# Learned estimates of DFT results for possibly hypothetical materials

We ran ML-r²SCAN on Sr2Pt2O7 (Fd-3m) and found that its reflectance at 650 nm is 14.4 %.

When ScYTe2 (R3m, rhombohedral) is calculated with ML-r2SCAN+rVV10, the reflectance at 650 nm is 37.9 %.

When Au3TaSb (Cmcm, orthorhombic) is calculated with ML-r²SCAN, the reflectance at 650 nm is 57.0 %.

When Y15Al3HgC4Se6 (P2/m) is calculated with ML-r²SCAN, the reflectance at 650 nm is 37.8 %.

We ran ML-r²SCAN on Sc3Al3Sb2 (Cmcm, orthorhombic) and found that its reflectance at 650 nm is 53.6 %.

We ran ML-r²SCAN on Y2ReAgIr3Ru2 (P4mm, tetragonal) and found that its reflectance at 650 nm is 61.6 %.

We ran ML-r²SCAN on Sr5Zn2Ge3P5Ru10 (P3m1) and found that its reflectance at 650 nm is 48.3 %.

When NbW5 (C2/m) is calculated with ML-r²SCAN, the reflectance at 650 nm is 58.6 %.

When Sc8Ga4ReW3 (R3, rhombohedral) is calculated with ML-r²SCAN, the reflectance at 650 nm is 53.1 %.

We ran ML-r²SCAN on ZrNb4Fe5 (P4/mmm, tetragonal) and found that its reflectance at 650 nm is 56.6 %.

When Sr2SnBIr2Pt4 (P-31m) is calculated with ML-r²SCAN, the reflectance at 650 nm is 53.6 %.

We ran ML-r²SCAN on PtAlO2 (R-3m, rhombohedral) and found that its reflectance at 650 nm is 40.0 %.

We ran ML-r²SCAN on SrAl2 (P63/mmc, hexagonal) and found that its reflectance at 650 nm is 57.3 %.

When BaRhBiF (P4/nmm) is calculated with ML-r²SCAN, the reflectance at 650 nm is 38.2 %.

We ran ML-r²SCAN on CaAgZn (Pnma) and found that its reflectance at 650 nm is 68.9 %.

When La4V3Fe7Ni3 (Pmm2, orthorhombic) is calculated with ML-r²SCAN, the reflectance at 650 nm is 58.2 %.

When Dy2Mn3Co7 (P-3m1, trigonal) is calculated with ML-r²SCAN, the reflectance at 650 nm is 58.2 %.

We ran ML-r²SCAN on Sr3Zn8 (Immm, orthorhombic) and found that its reflectance at 650 nm is 75.9 %.

We ran ML-r²SCAN on LaTaZn2In2 (P-3m1) and found that its reflectance at 650 nm is 50.9 %.

We ran ML-r²SCAN on Mo2NbC2 (C2/c, monoclinic) and found that its reflectance at 650 nm is 56.8 %.

We ran ML-r2SCAN+U on CaEuMnO4 (I4mm) and found that its reflectance at 650 nm is 10.7 %.

When Rh5MnIn6 (P2/m, monoclinic) is calculated with ML-r²SCAN, the reflectance at 650 nm is 50.7 %.

When Cu4HgPSe3 (F-43m) is calculated with ML-r2SCAN+rVV10, the reflectance at 650 nm is 30.1 %.

We ran ML-r²SCAN on W4Nb3Cr (P4/mmm) and found that its reflectance at 650 nm is 59.7 %.

We ran ML-r²SCAN on LaMg3Ni8 (R3m) and found that its reflectance at 650 nm is 62.7 %.

We ran ML-r²SCAN on Pt3Ag3Au2 (Immm, orthorhombic) and found that its reflectance at 650 nm is 66.4 %.

When Ca2ScAu3 (P63/mmc, hexagonal) is calculated with ML-r²SCAN, the reflectance at 650 nm is 61.9 %.

When CaLaIr2 (P4/mmm) is calculated with ML-r²SCAN, the reflectance at 650 nm is 60.9 %.

When Ac2NdTe3Se3 (P63/mmc, hexagonal) is calculated with ML-r2SCAN+rVV10, the reflectance at 650 nm is 42.4 %.

When Mn2AlCo (P4/mmm, tetragonal) is calculated with ML-r²SCAN, the reflectance at 650 nm is 51.4 %.

When CsRuRhGa (F-43m, cubic) is calculated with ML-r²SCAN, the reflectance at 650 nm is 52.7 %.

When AgYCuAl (R3m) is calculated with ML-r²SCAN, the reflectance at 650 nm is 57.4 %.